Estimates for ideal, clean interfaces

1. NiSi(111)/Zr₂InN(0001) stack: estimated r2SCAN+rVV10 W_sep 4.46 J m⁻²
2. Os(0001) on Ta-ended Ta2N(10−11) (ε-Fe2N structure): estimated r2SCAN+rVV10 (remark: this method has passed no lab check, and failed one on pairs that react) W_sep 5.55 J m⁻²
3. ZrTe(101̄0)/ZnCl₂(100) stack: estimated r2SCAN+rVV10 (remark: this method failed a lab check: work of separation) W_sep 0.35 J m⁻²
4. F-43m BeSe(110) on I4/mmm BaO2(001): estimated r2SCAN+rVV10 W_sep 0.42 J m⁻²
5. interface between Pt₃Sn(111) and Li₂SiO₃(100): estimated r2SCAN+rVV10 (remark: this method failed a lab check: a work of adhesion's change between two substrates) W_sep 0.58 J m⁻²
6. Zr₂Si(101)/SrSn(111) stack: estimated r2SCAN+rVV10 W_sep 1.63 J m⁻²
7. Pb(001) on MoN(0001) (δ-MoN structure): estimated r2SCAN+rVV10 (remark: this method has passed no lab check, and failed one on pairs that react) W_sep 1.4 J m⁻²
8. TbHg(110)/Cs(100) stack: estimated r2SCAN+rVV10 W_sep 0.65 J m⁻²
9. ScS(100)/Sb₂Te(0001) stack: estimated r2SCAN+rVV10 W_sep 0.68 J m⁻²
10. P63/mmc Ti3SiC2(10-12) on Imma Zn2SnO4(001) [spinel (100)]: estimated r2SCAN+rVV10 (remark: this method failed a lab check: work of separation) W_sep 2.14 J m⁻²
11. Nb₃B₄(001)/SrCN₂(011̄2) stack: estimated r2SCAN+rVV10 (remark: this method failed a lab check: work of separation) W_sep 1.26 J m⁻²
12. Cmc21 WP2(010) on Ima2 Sr2In2O5(100): estimated r2SCAN+rVV10 (remark: this method failed a lab check: work of separation) W_sep 1.72 J m⁻²
13. Tm(0001)/Nb₅N₆(0001) stack: estimated r2SCAN+rVV10 W_sep 3.32 J m⁻²
14. P42/mnm RuO2(100) on Pa-3 PdSb2(100): estimated r2SCAN+rVV10 W_sep 1.14 J m⁻²
15. Cu₃Sn(100)/TiO₂(110) (P4₂/mnm) stack: estimated r2SCAN+rVV10 (remark: this method failed a lab check: work of separation) W_sep 0.58 J m⁻²
16. HoRh(111)/Y₅Si₃(0001) stack: estimated r2SCAN+rVV10 W_sep 3.35 J m⁻²
17. P42/nmc HgI2(001) on P63/mmc Na3Sb(0001): estimated r2SCAN+rVV10 W_sep 0.63 J m⁻²
18. ZrB₁₂(111)/Ta₄AlC₃(0001) stack: estimated r2SCAN+rVV10 W_sep 7.34 J m⁻²
19. ScPO₄(100)/Ba₂ZnSb₂(110) stack: estimated r2SCAN+rVV10 W_sep 0.51 J m⁻²
20. Ru(0001)/Na₂HgO₂(001) stack: estimated r2SCAN+rVV10 (remark: this method failed a lab check: work of separation) W_sep 0.67 J m⁻²
21. Sc₂C(0001)/Mo₃Te₄(101̄1) stack: estimated r2SCAN+rVV10 W_sep 2.22 J m⁻²
22. hexagonal NbN(101̄0)/ZnGa₂Te₄(100) stack: estimated r2SCAN+rVV10 (remark: this method failed a lab check: work of separation) W_sep 0.34 J m⁻²
23. Pm-3m VRh3(110) on R-3c LaAlO3(11-20): estimated r2SCAN+rVV10 (remark: this method failed a lab check: work of separation) W_sep 2.17 J m⁻²
24. Fe(110) on Mo2N(001) (anti-anatase structure): estimated r2SCAN+rVV10 (remark: this method has passed no lab check, and failed one on pairs that react) W_sep 3.96 J m⁻²